Estimated by a model fitted to DFT

ML-estimated r²SCAN+rVV10 run on monoclinic MoO2(100)/orthorhombic Ag2SO4(001) interface (remark: this method failed a lab check: work of separation) finished: W_sep = 1.85 J m⁻²
ML-estimated r²SCAN+rVV10 run on interface between Pt3Sn(111) and NbSi2(0001) (remark: this method has passed no lab check, and failed one on pairs that react) finished: W_sep = 3.78 J m⁻²
ML-estimated r²SCAN+rVV10 run on CsCl-type PrHg(110)/double perovskite Ca3WO6(010) interface (remark: this method failed a lab check: work of separation) finished: W_sep = 1.63 J m⁻²
ML-estimated r²SCAN+rVV10 run on cubic FeNi3(100)/tetragonal MgF2(100) interface (remark: this method failed a lab check: work of separation) finished: W_sep = 0.5 J m⁻²